Calculated results with some random noise added

approximate DFT-HSE06 predicts that N on O's site next to Y on Hf's site in HfO2 [Pca21] has a pairing energy (EF at midgap, positive if bound) of -0.51 eV.